Approximate values: calculated results with some random noise added.

In approximate r²SCAN, the valence-band edge of Ge above that of Si associated with the Ge-on-Si(111) heterointerface is about 0.8 eV.
We report the approximate r²SCAN valence-band edge of AlAs above that of GaAs for the interface of AlAs grown on (001) GaAs as -0.73 eV.
Here the valence-band edge of GaP above that of Si for the interface of GaP grown on (001) silicon is given by approximate HSE as about -0.77 eV.
For the interface of AlN grown on (0001) GaN, the valence-band edge of AlN above that of GaN expected from approximate r²SCAN is -0.42 eV.
Approximate HSE | the Ge-on-Si(111) heterointerface | valence-band edge of Ge above that of Si | 1.11 eV
Within the approximate r²SCAN approximation, the valence-band edge of Si0.5Ge0.5 above that of Si for the interface of Si0.5Ge0.5 grown on (110) silicon (remark: the alloy is an ordered stand-in) takes the value about 0.37 eV.
For the interface of InAs grown on (001) GaSb, the valence-band edge of InAs above that of GaSb expected from approximate HSE is about -0.57 eV.
Within the approximate HSE approximation, the valence-band edge of Si0.75Ge0.25 above that of Si for the interface of Si0.75Ge0.25 grown on (001) silicon (remark: the alloy is an ordered stand-in) takes the value 0.21 eV.
The approximate HSE data give the valence-band edge of Ge above that of Si for the Ge-on-Si(110) heterointerface as 0.80 eV.
With the approximate r²SCAN functional, the valence-band edge of Si0.5Ge0.5 above that of Si for the interface of Si0.5Ge0.5 on Si(110) (remark: the alloy is an ordered stand-in) works out to about 0.42 eV.
